# Machine-learning estimates for possibly hypothetical materials (not calculations)

ML-r2SCAN+rVV10 run on a-Al0.8Hf0.2OxNy (N/(N+O) = 0.11) (remark: a learned potential made the glass) finished: formation energy per atom = -3.09 eV atom⁻¹
ML-r2SCAN+rVV10 run on C8H8O4W (space group Aea2, orthorhombic) finished: G-modulus = 5.3 GPa
ML-HSE06+SOC run on Al0.5Ga0.5N/In0.125Al0.5Ga0.375N interface, strained to GaN (0001) (remark: this method failed a lab check) finished: conduction band discontinuity ΔEc (positive if higher in In0.125Al0.5Ga0.375N) = -0.41 eV
ML-r2SCAN meta-GGA run on a-Ge58S33Sb9 (remark: a learned potential made the glass) finished: DC dielectric constant = 22.5